compound; symmetry; method; predicted VBM–CBM gap [eV]
cobalt palladium phosphide Co3Pd3P; #157; ML-r2SCAN meta-GGA; 0.00